To the reader: each result here is what a machine-learned model estimates the named functional would give, not a calculation or measurement. Some random noise has been added.

For As on O's site next to interstitial Cl in tetragonal SrTiO3 (I4/mcm), the binding energy of the complex for neutral defects (positive means attraction) expected from ML-HSE is 2.1 eV.
We consider Ti-terminated Ti2SnC (0001) covered first with 5.8 atoms of Cr per square nanometre and then with TiAl (101) (remark: not checked against measurements), for which the ML-r²SCAN work of separation (relaxed separated slabs minus the joined interface, per unit area, with the impurity on its preferred side) is 2.86 J/m^2.
For O at an interstitial site added to a vacancy decorated with four Sn on adjacent substitutional sites in diamond cubic Si, ML-HSE gives the capture energy (drop in energy on adding one neutral interstitial to the neutral cluster) as 0.4 eV.
Question: For the TiN (001)/CaF2 (110) junction incorporating S at 9.6 atoms per nm² (remark: this method failed a lab check: a work of adhesion's change between two substrates), what is the work of adhesion (energy per area to part the interface into relaxed surfaces, leaving the impurity where the energy is lower) in ML-r²SCAN+rVV10? Answer: 0.39 J/m^2.
When Te substituting for Ge located at the Ge (111)/Hf3Si2 boundary (remark: an idealized interface) is treated with ML-r²SCAN, the dopant segregation energy (positive if the dopant prefers the semiconductor interior to every interface site) is -2.48 eV.
As for Pt (111) on TiSi-terminated Ti5Si3 (0001) with B at a dose of 4.2e14 cm^-2 where the two meet (remark: this method has passed no lab check, and failed one on pairs that react), the work of separation with ML-r²SCAN+rVV10 comes out at 4.25 J/m^2.
With exchange and correlation described by ML-r²SCAN, the solute segregation energy (energy with the dopant at its preferred interface site less that with it in the semiconductor) for interstitial H at the plane of contact between Pt2Si and SiGe (100) (remark: an idealized interface) is about -1.0 eV.
For the Si vacancy complexed with Mg incorporated on the Si sublattice in zinc blende SiGe (chemically ordered alloy), the ML-HSE pairing energy (positive if bound) for neutral pair from neutral constituents is 2.14 eV.
We consider an interstitial Au atom at the Ge (100) face beneath a layer of a-Ga2O3 (remark: an idealized interface; a learned potential made the glass), for which the ML-r²SCAN segregation energy (energy change on moving the dopant from inside the semiconductor to its most stable interface site) is -2.0 eV.
The ML-HSE value of the binding energy (positive if they attract) (between neutral defects) for F on Ge's site next to interstitial Li in diamond-cubic Ge (Fd-3m) is 1.37 eV.
Note on the interface between Ba (110) and Ta2C (01-11) containing C at 2.00 monolayer coverage (remark: not checked against measurements): work of separation (relaxed, with the impurity staying on whichever surface gives the lower energy) with ML-r²SCAN is 1.7 J/m^2.
Result for the La–P complex (LaGe–PO) in rutile germanium dioxide, ML-HSE level, association energy (positive means attraction) for neutral defects: 2.18 eV.
For interstitial N next to interstitial Pt in wurtzite GaN (P63mc), ML-HSE gives the E_bind for neutral defects (positive means attraction) as about 2.8 eV.
